# Properties predicted by machine learning for known or invented materials (not calculations)

Crystal	Theory	Remark	Young's modulus [GPa]
glassy Si-Y-O-N (cation ratio Si:Y = 81:19, N/(N+O) = 0.25)	ML-r2SCAN+rVV10	a learned potential made the glass	107
amorphous Sn40Ge28Mg27In5 oxide	ML-r2SCAN+rVV10	a learned potential made the glass	111
glassy Ge–Te–Se–S (53 at.% Ge, 13 at.% Te, 11 at.% Se and 23 at.% S)	ML-r2SCAN+rVV10	a learned potential made the glass	35.6
glassy K–Y–Te–Se (29 at.% K, 11 at.% Y, 47 at.% Te and 13 at.% Se)	ML-r2SCAN+rVV10	a learned potential made the glass	22.7
amorphous Ga41Cl59 at 2.296 g/cm³	ML-r2SCAN+rVV10	a learned potential made the glass	45.5
amorphous Hf55Ni45 oxide	ML-r2SCAN+rVV10	a learned potential made the glass	136
glassy BTiOx (B:Ti = 66:34)	ML-r2SCAN+rVV10	a learned potential made the glass	56
glassy TiNbZrOx (Ti:Nb:Zr = 53:34:13)	ML-r2SCAN+rVV10	a learned potential made the glass	105
glassy B:H (49 at.% H, ρ = 2.072 g/cm³)	ML-r2SCAN+rVV10	a learned potential made the glass	235
amorphous Ni59Si27B14	ML-r2SCAN	a learned potential made the glass; the modulus is about 15% above a fully relaxed glass's	150
glassy AlBSiZnOx (Al:B:Si:Zn = 38:36:18:8)	ML-r2SCAN+rVV10	a learned potential made the glass	73
glassy tantalum yttrium oxide (Y/(Ta+Y) = 0.04)	ML-r2SCAN+rVV10	a learned potential made the glass	92
glassy LaBiHfOx (La:Bi:Hf = 71:16:13)	ML-r2SCAN+rVV10	a learned potential made the glass	76
glassy In–C–N–H (37 at.% In, 13 at.% C, 25 at.% N and 25 at.% H, ρ = 2.206 g/cm³)	ML-r2SCAN+rVV10	a learned potential made the glass	93
glassy Si–Sb–Te (53 at.% Si, 20 at.% Sb and 27 at.% Te)	ML-r2SCAN+rVV10	a learned potential made the glass	43.1
glassy Y-Hf-Si-Zr-O-N (cation ratio Y:Hf:Si:Zr = 33:29:20:18, N/(N+O) = 0.49)	ML-r2SCAN+rVV10	a learned potential made the glass	134
glassy In–Ge–S (22 at.% In, 40 at.% Ge and 38 at.% S)	ML-r2SCAN+rVV10	a learned potential made the glass	49.6
glassy SiC (atomic ratio Si:C = 37:63, ρ = 1.787 g/cm³)	ML-r2SCAN+rVV10	a learned potential made the glass	110
amorphous W39Sn32Ga29 oxide	ML-r2SCAN+rVV10	a learned potential made the glass	67
glassy ZnAlGeWOx (Zn:Al:Ge:W = 60:20:14:6)	ML-r2SCAN+rVV10	a learned potential made the glass	92
non-crystalline Fe–B–C (66 at.% Fe, 25 at.% B and 9 at.% C)	ML-r2SCAN	a learned potential made the glass; the modulus is about 15% above a fully relaxed glass's	206
amorphous Ca85B8Co7	ML-r2SCAN	a learned potential made the glass; the modulus is about 15% above a fully relaxed glass's	18.8
amorphous Zr43Al27Ti17Hf13 oxide	ML-r2SCAN+rVV10	a learned potential made the glass	142
non-crystalline Zr–Ti (62 at.% Zr and 38 at.% Ti)	ML-r2SCAN	a learned potential made the glass; the modulus is about 15% above a fully relaxed glass's	68
glassy TeZrYOx (Te:Zr:Y = 65:30:5)	ML-r2SCAN+rVV10	a learned potential made the glass	56
amorphous Ga53Ca47 oxide	ML-r2SCAN+rVV10	a learned potential made the glass	84
amorphous Ta94Lu6 oxynitride with 16% N	ML-r2SCAN+rVV10	a learned potential made the glass	110
non-crystalline La–Al–B (44 at.% La, 18 at.% Al and 38 at.% B)	ML-r2SCAN	a learned potential made the glass; the modulus is about 15% above a fully relaxed glass's	50.2
glassy Sr–C–H (25 at.% Sr, 42 at.% C and 33 at.% H, ρ = 2.221 g/cm³)	ML-r2SCAN+rVV10	a learned potential made the glass	78
amorphous Mg53Ti34Zr9Co4 oxide	ML-r2SCAN+rVV10	a learned potential made the glass	125
glassy WSiZnSnOx (W:Si:Zn:Sn = 34:29:29:8)	ML-r2SCAN+rVV10	a learned potential made the glass	52.8
amorphous La48Ti43Si9 oxide	ML-r2SCAN+rVV10	a learned potential made the glass	91